ML-r²SCAN predicts that amorphous 43Al2O3-41Nb2O5-16Ta2O5 (mol%) (remark: a learned potential made the glass) has a static dielectric constant of 14.5. ML-r²SCAN predicts that amorphous Si25Hf16Ti59 alloy (remark: a learned potential made the glass) has a static dielectric constant of 17.4. ML-r²SCAN predicts that a-Si36N34H30 (mass density 1.859 g cm⁻³) (remark: a learned potential made the glass) has a static dielectric constant of 5.23. ML-r²SCAN gives amorphous Ge56Sn6S15Te23 (remark: a learned potential made the glass) a static dielectric constant of 29.1. ML-r²SCAN predicts that a-Zr0.65Hf0.35O1.106N0.596 (remark: a learned potential made the glass) has a static dielectric constant of 26.8. ML-r²SCAN gives amorphous Si93H7 at 2.207 g/cm³ (remark: a learned potential made the glass) a static dielectric constant of 15.4. ML-r²SCAN predicts that amorphous Si42Sr31Cr27 oxide (remark: a learned potential made the glass) has a static dielectric constant of 9.2. ML-r²SCAN predicts that amorphous Ag76Ga19Sn5 oxide (remark: a learned potential made the glass) has a static dielectric constant of 16.1. ML-r²SCAN predicts that a-Si21In11Zn49Se19 (remark: a learned potential made the glass) has a static dielectric constant of 18.3. ML-r²SCAN gives amorphous 76.8SiO2-13B2O3-10.2GeO2 (mol%) (remark: a learned potential made the glass) a static dielectric constant of 3.82. ML-r²SCAN predicts that amorphous 80.4HfO2-11.7Al2O3-7.8TiO2 (mol%) (remark: a learned potential made the glass) has a static dielectric constant of 17.6. ML-r²SCAN predicts that amorphous 70TeO2-30PbO (mol%) (remark: a learned potential made the glass) has a static dielectric constant of 22.4.